Estimates for ideal, clean interfaces

ML-r²SCAN+rVV10 run on trigonal Ta2C (0001)/zinc-blende AlSb (110) interface (remark: this method failed a lab check: work of separation) finished: interfacial work of separation = 2.59 J/m^2
ML-r²SCAN+rVV10 run on Fd-3m TiW(100) [bcc (100)] on P63/mmc Dy(0001) finished: interfacial work of separation = 3.03 J/m^2
ML-r²SCAN+rVV10 run on cubic Pd3Sn (100)/hexagonal Be (0001) interface finished: interfacial work of separation = 4.12 J/m^2
ML-r²SCAN+rVV10 run on hcp Er (0001)/β′-NbRu (111) interface finished: interfacial work of separation = 4.15 J/m^2
ML-r²SCAN+rVV10 run on trigonal Co2AlSi2 (11-20)/orthorhombic SrRuO3 (100) interface finished: interfacial work of separation = 2.22 J/m^2
ML-r²SCAN+rVV10 run on tetragonal NbTe4 (110)/monoclinic MgV2O6 (10-1) interface (remark: this method failed a lab check: work of separation) finished: interfacial work of separation = 0.35 J/m^2
ML-r²SCAN+rVV10 run on bcc K (110)/rhombohedral GeTe (11-20) interface (remark: this method failed a lab check: work of separation) finished: interfacial work of separation = 1.01 J/m^2
ML-r²SCAN+rVV10 run on Fm-3m GeTe(110) on Pnma BaCu2S2(001) finished: interfacial work of separation = 0.71 J/m^2
ML-r²SCAN+rVV10 run on rhombohedral Ba2NF (01-12)/tetragonal ZnSnP2 (110) interface finished: interfacial work of separation = 0.62 J/m^2
ML-r²SCAN+rVV10 run on trigonal MgCl2 (0001)/tetragonal CsAgO (110) interface finished: interfacial work of separation = 0.21 J/m^2
ML-r²SCAN+rVV10 run on cubic LaPt2 (110)/cubic Rb2Se (110) interface (remark: this method failed a lab check: work of separation) finished: interfacial work of separation = 0.94 J/m^2
ML-r²SCAN+rVV10 run on Sr (111) on a SrO-ended SrTiO3 (001) substrate (remark: this method failed a lab check: a work of adhesion's change between two substrates) finished: interfacial work of separation = 0.74 J/m^2